# A fitted model's guesses for real and hypothetical materials

* amorphous Y81H19 (2.230 g/cm3): ML-r2SCAN+rVV10 (remark: a learned potential made the glass) formation energy -0.1 eV/atom
* amorphous Ni49Zn27Bi24 oxynitride with 50% N: ML-r2SCAN with HSE06's shift (remark: a learned potential made the glass; this method failed a lab check) estimated Tauc gap 2.3 eV
* ordered KMgSb0.5P0.5 (space group P4mm): ML-r2SCAN+rVV10 estimated band gap 1.7 eV
* TlGe3CrO9 (space group P-6c2), at 300 K: ML-r2SCAN isotopically pure lattice thermal conductivity 3 W/(m K)
* NiV2MoO9 (space group C2/m): ML-r2SCAN+U (remark: without LO-TO splitting) highest zone-center phonon frequency 1024 cm⁻¹
* magnesium thiogallate (space group P3): ML-r2SCAN static dielectric constant 8
* Li2PdSe2 (space group Immm): ML-DD-RSH-CAM with spin-orbit coupling estimated band gap 1.7 eV
* FeB3Pd2 (space group Pmmm): ML-r2SCAN estimated band gap 0.0 eV